Estimates, from a fitted model

For each compound: ML-estimated highest phonon frequency [cm^-1]; ML-estimated room-temperature thermal conductivity [W m⁻¹ K⁻¹]; ML-estimated mean atomic volume [Å³]
Cd0.05Mn0.95O2 753 9.6 10.1
AsS0.97Se0.03 381 1.48 25
Si3B2Fe 666 20.2 10.6
NaSGeN 778 5.5 17.4
Sr2Fe0.3Ni0.7TeO6 754 2.79 12.4
PrOF 439 4.90 15.2
VCu(HfS3)2 385 1.65 19.2
Ca2AsBr 226 2.48 28
CsAgN2 1525 1.32 24
Dy2MnPdO6 655 2.64 11.5
Zn4Cd2NiSe7 255 1.59 24
SrPtF6 620 1.12 14.3
Co2BSbO6 1138 5.0 10.3
Al2MoO6 927 9.3 9.9
Te2AgCl 200 0.53 28
KSi2As2 (R-3m) 499 4.92 25